# A fitted model's guesses (not first-principles results)

With ML-r²SCAN+rVV10, we obtain for bilayer Bi2TeSe2 (remark: this method failed a lab check) an energy per unit area required to separate the layers of 0.291 J/m^2.
Calculations on Cr₂TeS in bilayer form with ML-r²SCAN+rVV10 (remark: this method failed a lab check) yield an energy per unit area required to separate the layers of 0.406 J/m^2.
Calculations on La₂I₅ in bilayer form with ML-r²SCAN+rVV10 (remark: this method failed a lab check) yield an energy per unit area required to separate the layers of 0.222 J/m^2.
Calculations on LiSbO₂ in bilayer form with ML-r²SCAN+rVV10 (remark: this method failed a lab check) yield an energy per unit area required to separate the layers of 0.275 J/m^2.
With ML-r²SCAN+rVV10, we obtain for bilayer WAg2S4 (remark: this method failed a lab check) an energy per unit area required to separate the layers of 0.235 J/m^2.
With ML-r²SCAN+rVV10, we obtain for HfSbI in bilayer form (remark: this method failed a lab check) an energy per unit area required to separate the layers of 0.287 J/m^2.
With ML-r²SCAN+rVV10, we obtain for SiP in bilayer form (remark: this method failed a lab check) an energy per unit area required to separate the layers of 0.255 J/m^2.
With ML-r²SCAN+rVV10, we obtain for ZrTiTe₄ in bilayer form (remark: this method failed a lab check) an energy per unit area required to separate the layers of 0.343 J/m^2.
With ML-r²SCAN+rVV10, we obtain for La₂PCl₂ in bilayer form (remark: this method failed a lab check) an energy per unit area required to separate the layers of 0.212 J/m^2.
With ML-r²SCAN+rVV10, we obtain for Ge₃Se₄ in bilayer form (remark: this method failed a lab check) an energy per unit area required to separate the layers of 0.341 J/m^2.
With ML-r²SCAN+rVV10, we obtain for AcS₂Se in bilayer form (remark: this method failed a lab check) an energy per unit area required to separate the layers of 0.337 J/m^2.
With ML-r²SCAN+rVV10, we obtain for GaBr₃ in bilayer form (remark: this method failed a lab check) an energy per unit area required to separate the layers of 0.170 J/m^2.
Calculations on FeIn₂S₄ in bilayer form with ML-r²SCAN+rVV10 (remark: this method failed a lab check) yield an energy per unit area required to separate the layers of 0.318 J/m^2.
Calculations on ScPS₄ in bilayer form with ML-r²SCAN+rVV10 (remark: this method failed a lab check) yield an energy per unit area required to separate the layers of 0.229 J/m^2.
Calculations on NbOF₃ in bilayer form with ML-r²SCAN+rVV10 (remark: this method failed a lab check) yield an energy per unit area required to separate the layers of 0.341 J/m^2.
With ML-r²SCAN+rVV10, we obtain for bilayer Zr3IrS8 (remark: this method failed a lab check) an energy per unit area required to separate the layers of 0.320 J/m^2.